Estimates, from a fitted model

For each compound: ML-estimated C_11 [GPa]; ML-estimated compression modulus [GPa]; ML-estimated Vickers hardness [GPa]; ML-estimated thermal conductivity λ [W/(cm K)]
Lu0.31La0.69VO4, 196, 113, 5.6, 0.044
Yb8Ge3, 66, 38.3, 1.63, 0.011
Ca0.025La0.5Mg0.4Cd0.475Co0.6O3 (R-3c), 237, 148, 8.5, 0.027
Cs3Yb2F9, 70, 32.9, 2.38, 0.015
Ti0.9Re0.1B1.97, 639, 257, 26.2, 0.61
ordered Rb1.5Na0.5CrO4, 56, 30.7, 2.03, 0.015
Tb2Zr2O7, 311, 170, 12.7, 0.020
Mn0.0558Fe0.8742O, 248, 164, 5.7, 0.046
CaC2N2O2, 139, 59, 3.65, 0.044
CaVNb, 111, 74, 2.36, 0.16
Nb9.8Fe3.2, 321, 203, 8.2, 0.18
Ca6HfTe8, 64, 36.3, 1.99, 0.011
In0.95Mg0.05, 53, 40.9, 0.58, 0.38
Ti0.92Nb0.08C, 519, 247, 30.9, 0.36